Estimated by a model fitted to DFT

The complex formed by an arsenic substitutional on gallium and a hafnium substitutional on gallium in GaN (gallium(III) nitride) was studied in ML-estimated HSE (remark: shallow levels aren't counted), where its (3+/+) CTL above the VBM equals 1.88 eV.

Within ML-HSE, Y on In's site next to interstitial H in zinc-blende InP (space group F-43m) is found to have an association energy for Y(In)× + Hᵢ′ -> (Y(In)–Hᵢ)′ (positive = bound) of 0.26 eV.